# Approximate values from a learned model (not first-principles results)

Compound, Space group, System, Method, Remark, Transition level above valence band (+1/0) [eV]
Ag2HfO3, P2_12_12_1, N-on-O substitution, ML-HSE06, further charges may be stable, 0.35
SrCaSi, Pnma, La-on-Ca substitution, ML-r2SCAN with HSE06 band edges, further charges may be stable, 0.83